Estimates for ideal, clean interfaces

According to ML-r²SCAN+rVV10, PdCu3(110) deposited on HfS2(0001) (remark: this method failed a lab check: work of separation) has an ideal work of separation (W_sep) of 1.23 J/m^2.